Values estimated by a neural network (not first-principles results)

Calculations on paired Zr-on-Ti and Ti-on-Zr antisites in monoclinic SrLa6Zr2Ti10O34 (C2/c) (charge: 0) with ML-r2SCAN yield a formation energy of a pair of neighbouring anti-site defects of 0.03 eV.

With ML-r²SCAN+rVV10, we obtain for a film of I4_1/amd Sn(100) on Pa-3 FeS2(100) (remark: this method failed a lab check) a separation work of 0.97 J m⁻².

With ML-r²SCAN with HSE06 band edges, we obtain for a NiGa/c-BN(110) Schottky junction (remark: this method failed a lab check) an n-type Schottky barrier of 2.71 eV.

With ML-r2SCAN, we obtain for orthorhombic Zr2Co3Si4 (Cmce) a K0 of 190 GPa.

Calculations on a Fm-3m AgBr(110)/P6_3/mmc MoTe2(0001) stack with ML-r²SCAN+rVV10 with HSE06 band edges yield a valence band offset Ev(AgBr) − Ev(MoTe2) of -0.68 eV.

With ML-r²SCAN+rVV10, we obtain for monoclinic Sb8H4BrN2OTl (P2_1/c) a CBM effective mass of 0.52 m_e.

Calculations on a TiB/AlGaSb2(110) Schottky junction with ML-r²SCAN with HSE06 band edges (remark: this method failed a lab check) yield an n-type Schottky barrier of 0.36 eV.

Calculations on YTlO2 (P21/m) with ML-r²SCAN+rVV10 yield a predicted energy gap of 1.58 eV.

Calculations on a neutral O-site vacancy in rhombohedral RhNbO3 (R-3) (O-rich) with ML-r²SCAN+rVV10 yield a formation energy of 4.46 eV.

Calculations on the (0001) surface of La2SnSb (R-3m) with ML-r2SCAN yield a work function φ of 3.83 eV.

Calculations on Ge36Se29Te24Sb11 glass with ML-r²SCAN+D3 (remark: a learned potential made the glass) yield a formation energy E_f of -0.05 eV per atom.

With ML-r²SCAN+rVV10 with HSE06 band edges, we obtain for CuZn(110) in contact with Li2O(111) (antifluorite type) an n-type Schottky barrier of 5.25 eV.

Calculations on a W-site vacancy in rhombohedral tricalcium tungstate (R-3) with ML-r²SCAN with HSE06 band edges (remark: further charges may be stable) yield a (+1/0) level relative to the valence band maximum of 1.96 eV.

Calculations on a neutral N-site vacancy in monoclinic Gd2GaHf3N3 (C2/m) (N-rich) with ML-r2SCAN yield a formation energy of 4.39 eV.

Calculations on the (110) surface of Sr12ReTeO24 (I-42m) with ML-r2SCAN yield an ionization energy of 3.66 eV.

With ML-HSE06, we obtain for rhombohedral SrSiF (R-3m) a predicted energy gap of 1.08 eV.

Calculations on a Fm-3m CaF2(110)/P6_3/mmc Li3P(10-11) stack with ML-r²SCAN+rVV10 with HSE06 band edges yield a valence band offset Ev(CaF2) − Ev(Li3P) of -6.03 eV.

Calculations on a film of Im-3m Li(110) on P-4m2 Si3Ge(210) [diamond structure (310)] with ML-r²SCAN+rVV10 (remark: this method failed a lab check) yield a separation work of 2.09 J m⁻².

With ML-RPBE, we obtain for the (001) surface of W6BP (C2) an Ead of H using RPBE of -0.62 eV.

With ML-r²SCAN+D3, we obtain for Se43Ge31Ga20Si6 glass (remark: a learned potential made the glass) a predicted bandgap without tail states of 1.56 eV.

Calculations on the (30-2) surface of Hf2Pt6C5O4 (C2/m) with ML-r2SCAN yield a work function φ of 5.19 eV.

Calculations on CsY2AgSe4 (Cmcm) (temperature: 300) with ML-r²SCAN+rVV10 yield an isotopically pure average lattice thermal conductivity at 300 K (r2SCAN, BTE) of 1.75 W/m·K.

With ML-r2SCAN, we obtain for Si3MoO9 (P-1) a formation energy from the elements of -2.67 eV per atom.

With ML-r²SCAN+rVV10, we obtain for Te63Sb20Ge10S7 glass (remark: a learned potential made the glass) a density ρ of 5.54 g/cm^3.

Calculations on β-Al0.25In0.25Ga1.5O3/β-(In0.125Ga0.875)2O3 on β-Al0.5Ga1.5O3(001) with an ML model of a dielectric-dependent hybrid + spin-orbit coupling (remark: this method failed a lab check) yield a valence band offset Ev(β-Al0.25In0.25Ga1.5O3) − Ev(β-In0.25Ga1.75O3) of 0.00 eV.

Calculations on rhombohedral CdInPSe (R3m) with ML-r2SCAN yield an isotopically pure average lattice thermal conductivity at 300 K (r2SCAN, BTE) of 11.5 W/m·K.

With ML-r²SCAN+rVV10, we obtain for AgMg(110) in contact with V-terminated V3Si(001) (A15 type) (remark: this method failed a lab check) an ideal work of separation (W_sep) of 2.55 J m⁻².

With ML-r²SCAN with HSE06 band edges, we obtain for Be5Au on Si(001), with segregated Se (remark: this method failed a lab check) an n-type Schottky barrier of 0.38 eV.

With ML-r²SCAN with hybrid band edges, we obtain for the a-AlNdO3/GaAs interface (remark: a learned potential made the glass; this method failed a lab check; 4f levels left out) a ΔEc (AlNdO3 minus GaAs) of 2.14 eV.

Calculations on a film of P6_3/mmc TaS2(0001) on Pmmn Cu3Sn(001) with ML-r²SCAN+rVV10 (remark: this method failed a lab check) yield a separation work of 0.93 J m⁻².

With ML-r²SCAN+rVV10, we obtain for triclinic Tl2BrClO2 (P1) a predicted energy gap of 1.02 eV.

With ML-r²SCAN with HSE06 band edges, we obtain for Au2Bi on Si(111) (remark: this method failed a lab check) an n-type Schottky barrier of 0.72 eV.